Surrogate-model predictions

{"formula": "4H-SiC", "sg": "P6₃mc", "case": "V(C)-mediated In(C) diffusion, singly negative", "xc": "estimated DFT (r2SCAN)", "migration barrier [eV]": 5.88}
{"formula": "rutile GeO₂", "sg": "P4₂/mnm", "case": "migration of the Pd interstitial, triply positive", "xc": "ML-DFT (r2SCAN)", "migration barrier [eV]": 1.14}
{"formula": "ZnSe", "sg": "F-43m", "case": "S migration by the vacancy mechanism, zinc-blende, on Se's site, paired with a vacancy of Se, charge 0", "xc": "surrogate DFT (r2SCAN)", "migration barrier [eV]": 2.23}
{"formula": "rocksalt TiC", "sg": "Fm3̄m", "case": "V(C)-mediated Li(C) diffusion", "xc": "ML-estimated DFT (r2SCAN)", "migration barrier [eV]": 4.09}
{"formula": "zircon-type ZrSiO₄", "sg": "I4₁/amd", "case": "V(O)-mediated S(O) diffusion, doubly positive", "xc": "ML-estimated DFT (r2SCAN)", "migration barrier [eV]": 2.34}
{"formula": "orthorhombic Si₂N₂O", "sg": "Cmc2₁", "case": "migration of the Lu interstitial, triply positive", "xc": "estimated DFT (r2SCAN)", "migration barrier [eV]": 1.42}
{"formula": "fcc Ag", "sg": "Fm3̄m", "case": "migration of the He interstitial", "xc": "ML-estimated DFT (r2SCAN)", "migration barrier [eV]": 0.18}
{"formula": "InGaAs2", "sg": "P-4m2", "case": "B migration by the interstitial mechanism, ordered zinc-blende, charge -1", "xc": "ML-estimated DFT (r2SCAN)", "migration barrier [eV]": 0.96}